Estimates, from a fitted model

# ML-estimated average volume per atom [Å³ per atom]; ML-estimated Debye θ [kelvin]; ML-estimated Vickers hardness [GPa]; ML-estimated bulk modulus [GPa]
Li2.4Cs0.6Zn2SbO6 | 11.87 410 4.1 87
Ba4B6SO12 | 14.69 340 4.4 66
Ti0.1Hf0.9Te2 | 29.3 170 1.3 30.2
SmCeS3 | 23.5 280 3.2 82
MnP2NO7 (P21/c) | 13.00 380 3.3 44.5
Mo2Ni2ZrBa2O12 | 13.26 380 6.2 85
Al2MgGe2O8 (Pnma) | 12.90 540 9 106
KP4IS6 | 25.7 190 1.0 14.8
OsMo6MgI12 | 32.3 140 1.9 22.2
Sr2LuP3O11 | 13.23 420 5.0 79
Ti3K4O14 | 14.61 350 2.2 36.4
HgCu2Ga5Ce4I6 | 28.8 170 2.1 34.9
GaH2C2INF3 | 15.83 200 2.0 12.9
Tm2Ca2Ge4O13 | 12.98 440 7.0 117
NiSbTe | 20.9 260 5.0 86
B5H3SNCl | 12.56 320 2.5 16.8
Rb4Ba3CaI12 | 46.6 110 0.42 13.4
FeCsAs2O7 | 15.39 340 5.0 54
Hg3As0.95P0.05FO4 | 14.97 170 2.1 74
KGeTeO6 | 14.14 390 4.2 72
CuSmBa2AsO3 (P4/nmm) | 19.24 290 4.5 76
Be2Ni2OF6 | 10.33 530 5.2 92
K2CaGaGeH3 | 20.6 300 2.2 24.5
Co2Ba2RbF11 | 15.35 270 2.3 41.3
Mo2H3C2O | 9.12 440 7.4 87
Co3Cu2O8 | 9.59 470 9 151
TiH6Re2PbN2O10 | 12.24 260 2.6 33.4
Zr2H2O3F4 | 10.85 440 5.0 77
V3Sc2La3Te6S27 | 23.9 230 2.1 32.4
CoH8SeF8 | 10.47 290 1.4 20.9
YTa4C3 | 13.89 440 11 228
CrTaSi | 14.02 440 14 212